Surrogate-model predictions

Task: estimate the surrogate r2SCAN+rVV10 result for Pm-3m CoAl(110) on P-4m2 AlInP2(112) [zincblende (110)] (remark: this method failed a lab check: work of separation).
Answer: work of separation 2.1 J/m^2